Estimated by a model fitted to DFT

Formula, Space group, Case, Functional, Remark, Result
4H-SiC, P63mc, Mn_i-Ti_Si associate, estimated HSE06 hybrid DFT, shallow levels aren't counted, (+3/+2) defect level above the top of the valence band 0.14 eV
baddeleyite-type HfO2, -, C_i-Lu_Hf associate, surrogate HSE06 hybrid DFT, shallow levels aren't counted, (0/−1) defect level above the top of the valence band 3.35 eV
alpha-Al2O3, -, Sr_Al-N_O associate, ML-estimated HSE06 hybrid DFT, shallow levels aren't counted, (+3/+2) defect level above the top of the valence band 0.59 eV